Machine-learning estimates, not calculations

Co2Si(100)/MgTe2(100)
functional: ML-estimated r2SCAN+rVV10
remark: this method failed a lab check: work of separation
interface separation energy: 2.41 J m-2

Fm-3m Ca(111) on P63/mmc MoSe2(0001)
functional: ML-estimated r2SCAN+rVV10
remark: this method failed a lab check: work of separation
interface separation energy: 1.15 J m-2